amorphous SiO2/HfO2 with a mixed-oxide dipole layer (50% La, 50% Tl, 3.6×10¹⁴ cations/cm²) by ML-DFT-r2SCAN (remark: a learned potential made the glass; this method failed a lab check; the HfO2 is largely crystalline) -> threshold shift -0.916 V